Estimated by a model fitted to DFT

- antifluorite K2S(110) on tetragonal AlInAs2(100) [zincblende (110)]: ML-predicted r2SCAN+rVV10 interfacial work of separation 0.75 J/m²
- cubic ScS(100) on tetragonal TaAs(103): ML-predicted r2SCAN+rVV10 interfacial work of separation 1.35 J/m²
- cubic TbHg(100) on trigonal SiTe2(01-11): ML-predicted r2SCAN+rVV10 interfacial work of separation 2.54 J/m²
- cubic RuAl(100) on rhombohedral PdCoO2(01-12): ML-predicted r2SCAN+rVV10 interfacial work of separation 3.13 J/m²
- trigonal SrMg2Bi2(0001) on trigonal Mg3Sb2(0001): ML-predicted r2SCAN+rVV10 interfacial work of separation 1.37 J/m²
- tetragonal TiGa3(112) on orthorhombic TcP3(100): ML-predicted r2SCAN+rVV10 (remark: this method failed a lab check: work of separation) interfacial work of separation 2.26 J/m²
- cubic BaSe(100) on cubic BaSnO3(100): ML-predicted r2SCAN+rVV10 interfacial work of separation 0.87 J/m²
- Co2Si-type Ni2Ge(001) on cubic YZn(100): ML-predicted r2SCAN+rVV10 interfacial work of separation 3.55 J/m²
- tetragonal Sr2Nb5O9(001) on γ-Li3PO4(101): ML-predicted r2SCAN+rVV10 (remark: this method failed a lab check: work of separation) interfacial work of separation 1.24 J/m²
- LaScO3(010) (orthorhombic perovskite type)–Pt3Sn(111) interface: ML-predicted r2SCAN+rVV10 (remark: this method failed a lab check: a work of adhesion's change between two substrates) interfacial work of separation 1.49 J/m²
- Fd-3m LuRh2(100) on I4/mmm TiGa3(112): ML-predicted r2SCAN+rVV10 interfacial work of separation 3.79 J/m²
- hexagonal CuS(0001) on hexagonal Zr3Al3C5(0001): ML-predicted r2SCAN+rVV10 interfacial work of separation 2.44 J/m²